film of Ti(101̄0) [P6₃/mmc] on Bi₂O₂Se(112) [I4/mmm]
functional: ML-r²SCAN+rVV10 with HSE06 band edges
remark: this method failed a lab check
Schottky barrier to the conduction band: -0.57 eV

I4/m Nb4N5(100) on Fd-3m Ge(111), fit 2
functional: ML-r²SCAN+rVV10 with HSE06 band edges
remark: this method failed a lab check
Schottky barrier to the conduction band: 0.73 eV

film of Hf₂Te(001) [C2/m] on CoAsS(010) [Pca2₁]
functional: ML-r²SCAN+rVV10 with HSE06 band edges
remark: this method failed a lab check
Schottky barrier to the conduction band: 0.72 eV

film of LuMg(100) [Pm3̄m] on BaTiO₃(100) [P4mm]
functional: ML-r²SCAN+rVV10 with HSE06 band edges
remark: this method failed a lab check
Schottky barrier to the conduction band: 0.07 eV

film of Fe₂B(101) [I4/mcm] on BiOCl(001) [P4/nmm]
functional: ML-r²SCAN+rVV10 with HSE06 band edges
remark: this method failed a lab check
Schottky barrier to the conduction band: -0.41 eV

film of Zr(0001) [P6₃/mmc] on SrSe(100) [Fm3̄m]
functional: ML-r²SCAN+rVV10 with HSE06 band edges
remark: this method failed a lab check
Schottky barrier to the conduction band: 0.21 eV

film of Co₂FeAl(100) [Fm3̄m] on CsPbF₃(110) [Pm3̄m]
functional: ML-r²SCAN+rVV10 with HSE06 band edges
remark: this method failed a lab check
Schottky barrier to the conduction band: 1.44 eV

film of Ti₃AlN(100) [Pm3̄m] on C(100) [Fd3̄m]
functional: ML-r²SCAN+rVV10 with HSE06 band edges
remark: this method failed a lab check
Schottky barrier to the conduction band: 4.14 eV

film of V(110) [Im3̄m] on CdF₂(111) [Fm3̄m]
functional: ML-r²SCAN+rVV10 with HSE06 band edges
remark: this method failed a lab check
Schottky barrier to the conduction band: 0.20 eV

film of YSe(100) [Fm3̄m] on Y₃GaO₆(110) [Cmc2₁]
functional: ML-r²SCAN+rVV10 with HSE06 band edges
remark: this method failed a lab check
Schottky barrier to the conduction band: 0.87 eV

film of NbAs(101) [I4₁md] on Sc₂S₃(001) [Fddd]
functional: ML-r²SCAN+rVV10 with HSE06 band edges
remark: this method failed a lab check
Schottky barrier to the conduction band: 0.26 eV

film of LaCuO₃(011̄2) [R3̄c] on AlInP₂(001) [P4̄m2] [zincblende (100)]
functional: ML-r²SCAN+rVV10 with HSE06 band edges
remark: this method failed a lab check
Schottky barrier to the conduction band: 1.48 eV

I41/amd MoB(001) on I-42d CuAlTe2(001)
functional: ML-r²SCAN+rVV10 with HSE06 band edges
remark: this method failed a lab check
Schottky barrier to the conduction band: 1.56 eV

film of CoPt(001) [P4/mmm] on CdF₂(110) [Fm3̄m]
functional: ML-r²SCAN+rVV10 with HSE06 band edges
remark: this method failed a lab check
Schottky barrier to the conduction band: 0.37 eV

film of Nb₃Au(100) [Pm3̄n] on NaErS₂(101̄4) [R3̄m]
functional: ML-r²SCAN+rVV10 with HSE06 band edges
remark: this method failed a lab check; 4f levels left out
Schottky barrier to the conduction band: 0.55 eV

film of Ru₅Si₃(100) [Pbam] on ZrSe₃(001) [P2₁/m]
functional: ML-r²SCAN+rVV10 with HSE06 band edges
remark: this method failed a lab check
Schottky barrier to the conduction band: 0.14 eV

film of Pt(100) [Fm3̄m] on Y₃Al₅O₁₂(100) [Ia3̄d]
functional: ML-r²SCAN+rVV10 with HSE06 band edges
remark: this method failed a lab check
Schottky barrier to the conduction band: 3.05 eV

film of MoP(0001) [P6̄m2] on Gd₂Sn₂O₇(110) [Fd3̄m]
functional: ML-r²SCAN+rVV10 with HSE06 band edges
remark: this method failed a lab check; 4f levels left out
Schottky barrier to the conduction band: 1.20 eV

film of SiTe₂(0001) [P3̄m1] on SrZnF₄(001) [I4₁/a]
functional: ML-r²SCAN+rVV10 with HSE06 band edges
remark: this method failed a lab check
Schottky barrier to the conduction band: 2.81 eV

film of Pd₁₆S₇(110) [I4̄3m] on HfO₂(111̄) [P2₁/c]
functional: ML-r²SCAN+rVV10 with HSE06 band edges
remark: this method failed a lab check
Schottky barrier to the conduction band: 2.48 eV

film of TmTl(110) [Pm3̄m] on BAsO₄(100) [I4̄]
functional: ML-r²SCAN+rVV10 with HSE06 band edges
remark: this method failed a lab check; 4f levels left out
Schottky barrier to the conduction band: 1.37 eV

film of SrGa₄(103) [I4/mmm] on SrTe(100) [Fm3̄m]
functional: ML-r²SCAN+rVV10 with HSE06 band edges
remark: this method failed a lab check
Schottky barrier to the conduction band: 0.77 eV

film of ScAs(100) [Fm3̄m] on MoS₂(0001) [R3m]
functional: ML-r²SCAN+rVV10 with HSE06 band edges
remark: this method failed a lab check
Schottky barrier to the conduction band: 0.32 eV

film of YB₂(101̄1) [P6/mmm] on La₂SiO₅(100) [P2₁/c]
functional: ML-r²SCAN+rVV10 with HSE06 band edges
remark: this method failed a lab check
Schottky barrier to the conduction band: 1.82 eV